Predictions of a model fitted to DFT for materials that may not exist (not simulated directly):

When the rhombohedral CuRhO₂(101̄4)/tetragonal AlGaAs₂(112) [zincblende (110)] heterojunction is calculated with ML-r2SCAN+rVV10 with HSE06 band edges, the valence band offset Ev(CuRhO₂) − Ev(AlGaAs₂) is -0.54 eV.
When the orthorhombic CsCuO(100)/trigonal CaCd₂As₂(0001) heterojunction is calculated with ML-r2SCAN+rVV10 with HSE06 band edges, the valence band offset Ev(CsCuO) − Ev(CaCd₂As₂) is -0.87 eV.
We ran ML-r2SCAN+rVV10 with HSE06 band edges on the orthorhombic ruthenium diarsenide (101)/monoclinic Ba₂Bi₂O₅(101̄) heterojunction and found that its valence band offset Ev(RuAs₂) − Ev(Ba₂Bi₂O₅) is 1.60 eV.
We ran ML-r2SCAN+rVV10 with HSE06 band edges on the rhombohedral KPrO₂(0001)/rhombohedral molybdenum disulfide (0001) heterojunction (remark: 4f levels left out) and found that its valence band offset Ev(KPrO₂) − Ev(MoS₂) is 0.40 eV.
When the rhombohedral bismuth telluride (0001)/orthorhombic SrCaSi(100) heterojunction is calculated with ML-r2SCAN+rVV10 with HSE06 band edges, the valence band offset Ev(Bi₂Te₃) − Ev(SrCaSi) is -0.81 eV.
When P63mc CdS(10-10) on P-3m1 La2O3(0001) is calculated with ML-r2SCAN+rVV10 with HSE06 band edges, the valence band offset Ev(CdS) − Ev(La₂O₃) is 0.62 eV.
We ran ML-r2SCAN+rVV10 with HSE06 band edges on I4/mmm Ca2ZnN2(001) on P63/mmc MoS2(0001) and found that its valence band offset Ev(Ca₂ZnN₂) − Ev(MoS₂) is 0.75 eV.
When the tetragonal palladium(II) selenide (001)/trigonal tin diselenide (0001) heterojunction is calculated with ML-r2SCAN+rVV10 with HSE06 band edges, the valence band offset Ev(PdSe) − Ev(SnSe₂) is 0.51 eV.
When the monoclinic tantalum pentoxide (110)/monoclinic zirconium molybdate (001) heterojunction is calculated with ML-r2SCAN+rVV10 with HSE06 band edges, the valence band offset Ev(Ta₂O₅) − Ev(ZrMo₂O₈) is 1.06 eV.
We ran ML-r2SCAN+rVV10 with HSE06 band edges on Fm-3m LiBr(110) on I4/mmm BaO2(001) and found that its valence band offset Ev(LiBr) − Ev(BaO₂) is -0.71 eV.
When Pnma SrZrO3(001) on Cc Cu2SnS3(010) is calculated with ML-r2SCAN+rVV10 with HSE06 band edges, the valence band offset Ev(SrZrO₃) − Ev(Cu₂SnS₃) is -2.85 eV.
When the cubic zinc aluminate (100)/tetragonal Ba₂ZrS₄(001) heterojunction is calculated with ML-r2SCAN+rVV10 with HSE06 band edges, the valence band offset Ev(ZnAl₂O₄) − Ev(Ba₂ZrS₄) is -1.95 eV.